# Surrogate-model predictions for possibly hypothetical materials (not simulated directly)

At the ML-r2SCAN level, Sr2Au4Ga3Bi in R-3m shows a reflectivity (633 nm) of 67.4 %.